1. amorphous SiO2/HfO2 with a mixed-oxide dipole layer (75% In, 25% Ca): ML-r²SCAN (remark: a learned potential made the glass; this method failed a lab check; the HfO2 is largely crystalline) ΔVT -0.40 V
2. C5H7N3OS (#2): ML-r2SCAN+rVV10 hole mass 6 m0
3. Pr7ScO12 (#148), (0001) surface plane: ML-r²SCAN (remark: 4f levels left out) IP 4.6 eV
4. Fr2CrI4 (I4/mmm): ML-r2SCAN+U+rVV10 formation energy -1.2 eV atom⁻¹